Machine-learning estimates, not calculations

ML-estimated r²SCAN+rVV10 gives the Bi(0001)/TiO2-ended cubic perovskite-type BaTiO₃(001) interface (remark: this method failed a lab check: a work of adhesion's change between two substrates) an ideal work of separation (W_sep) of 0.5 J/m². ML-estimated r²SCAN+rVV10 predicts that Fm-3m Pt(110) on I41md TaAs(103) has a separation work of 3.5 J/m². ML-estimated r²SCAN+rVV10 gives the tetragonal Zr₃Ge(100)/cubic Laves phase HfMo₂(100) interface a separation work of 4.4 J/m². ML-estimated r²SCAN+rVV10 predicts that the tetragonal AgInS₂(110)/orthorhombic BaPdS₂(110) interface has a separation work of 0.6 J/m².